TiMgAc2S6 (space group Ibam), (130) face, from the bulk band edges by ML-DFT (r2SCAN) => VBM depth below vacuum 5.79 eV
MnSi2 (manganese disilicide) (space group I4_1/amd), migration of the silicon vacancy, path: the easiest by ML-r2SCAN on a learned potential's paths => diffusion energy barrier 0.47 eV
Ni (space group Fm-3m), dilute Sc solute by ML-DFT (r2SCAN) => solution enthalpy referenced to the pure solute element -0.78 eV
ZrTaWSb (space group Cmcm), (130) surface by ML-r2SCAN+rVV10 => surface formation energy 2.09 J m-2
Ca2Sb2Se5 (space group P2_1/c), (110) face, from the bulk band edges by ML-hybrid DFT (HSE06) => VBM depth below vacuum 5.11 eV
CdPTe (space group P2_13) by ML-DFT (r2SCAN) => bulk modulus 51.3 GPa
La2Y3Ge15N25 (space group P-6m2), neutral Ge vacancy, Ge-rich by ML-DFT (r2SCAN) => ΔEf 4.28 eV
SrTa on top of a-ZrO2 by ML-DFT (r2SCAN) (remark: a learned potential made the glass; this method failed a lab check) => effective workfunction Φ_eff 3.53 eV
Ta2AlC on AlN(0001) by ML-DFT (r2SCAN) => interface energy 1.35 J m-2
I4/mmm Tb2O2Te(103) on Fm-3m CaO(100) by ML-r2SCAN+rVV10 (remark: this method failed a lab check) => interface separation energy 0.84 J m-2
S62As21Te9Ge8 glass by ML-hybrid DFT (HSE06) (remark: a learned potential made the glass) => estimated E_gap (excl. tail states) 2.55 eV
W(110) on BaO(001) (rock salt structure) by ML-r2SCAN+rVV10 with HSE06 band edges => barrier height ΦBn 0.45 eV